A fitted model's guesses for possibly hypothetical materials (not simulated directly).

Q: What does ML-HSE06 give for amorphous Sb70Ta22Ca8 oxide (remark: a learned potential made the glass)?
A: The estimated band gap (tail states included) is 3.82 eV.

Q: What does ML-r2SCAN give for amorphous Sc34Y33Si33 oxide (remark: a learned potential made the glass)?
A: The estimated band gap (tail states included) is 4.39 eV.

Task: estimate the ML-HSE06 result for Ga0.52Al0.3Y0.18O1.5 glass (remark: a learned potential made the glass).
Answer: estimated band gap (tail states included) 4.61 eV

Q: What does ML-r2SCAN give for SrO-Al2O3-SiO2 glass (20.2 mol% SiO2 and 12.4 mol% Al2O3, balance SrO) (remark: a learned potential made the glass)?
A: The estimated band gap (tail states included) is 3.70 eV.

Q: What does ML-HSE06 give for Si0.77Sr0.23OxNy glass (N/(N+O) = 0.34) (remark: a learned potential made the glass)?
A: The estimated band gap (tail states included) is 4.30 eV.

Q: What does ML-r2SCAN give for Si0.47Ta0.46Mg0.07OxNy glass (N/(N+O) = 0.08) (remark: a learned potential made the glass)?
A: The estimated band gap (tail states included) is 3.23 eV.

Q: What does ML-HSE06 give for As21Ge6Se73 glass (remark: a learned potential made the glass)?
A: The estimated gap without tail states is 2.24 eV.

Q: What does ML-r2SCAN+D3 give for Sb18Se69Si13 glass (remark: a learned potential made the glass)?
A: The estimated gap without tail states is 1.60 eV.

Task: estimate the ML-r2SCAN+D3 result for As16Ge8Se56Te20 glass (remark: a learned potential made the glass).
Answer: estimated gap without tail states 1.43 eV

Task: estimate the ML-HSE06 result for amorphous Ga32Se68 (remark: a learned potential made the glass).
Answer: estimated gap without tail states 2.14 eV

Q: What does ML-r2SCAN+D3 give for As10Ge44Te46 glass (remark: a learned potential made the glass)?
A: The estimated gap without tail states is 0.97 eV.

Task: estimate the ML-HSE06 result for SiO2-Y2O3-La2O3 glass (16.6 mol% Y2O3 and 10.8 mol% La2O3, balance SiO2) (remark: a learned potential made the glass).
Answer: estimated band gap (tail states included) 5.79 eV

Q: What does ML-r2SCAN give for Si0.79Ta0.15Sr0.06OxNy glass (N/(N+O) = 0.34) (remark: a learned potential made the glass)?
A: The estimated band gap (tail states included) is 2.50 eV.

Task: estimate the ML-HSE06 result for As7Ga16S77 glass (remark: a learned potential made the glass).
Answer: estimated gap without tail states 2.34 eV

Task: estimate the ML-r2SCAN+D3 result for As14Se86 glass (remark: a learned potential made the glass).
Answer: estimated gap without tail states 1.61 eV

Q: What does ML-r2SCAN+D3 give for amorphous Ge35Si7Se58 (remark: a learned potential made the glass)?
A: The estimated gap without tail states is 1.72 eV.

Q: What does ML-r2SCAN give for Si0.84Al0.08Sc0.08OxNy glass (N/(N+O) = 0.26) (remark: a learned potential made the glass)?
A: The estimated band gap (tail states included) is 3.35 eV.

Q: What does ML-r2SCAN+D3 give for amorphous As27Ge23S50 (remark: a learned potential made the glass)?
A: The estimated gap without tail states is 1.88 eV.

Q: What does ML-HSE06 give for non-crystalline Sb32V68 (remark: a learned potential made the glass)?
A: The estimated gap without tail states is 2.53 eV.

Task: estimate the ML-r2SCAN result for amorphous Si48Y36Al16 oxide (remark: a learned potential made the glass).
Answer: estimated band gap (tail states included) 4.65 eV

Q: What does ML-r2SCAN+D3 give for Ga14Si6Te80 glass (remark: a learned potential made the glass)?
A: The estimated gap without tail states is 0.96 eV.

Task: estimate the ML-r2SCAN+D3 result for amorphous Sb21Ga6Si9Se64 (remark: a learned potential made the glass).
Answer: estimated gap without tail states 1.70 eV

Q: What does ML-HSE06 give for amorphous S47Si53 (remark: a learned potential made the glass)?
A: The estimated gap without tail states is 2.69 eV.

Task: estimate the ML-r2SCAN result for Si0.55Mg0.45OxNy glass (N/(N+O) = 0.05) (remark: a learned potential made the glass).
Answer: estimated band gap (tail states included) 3.83 eV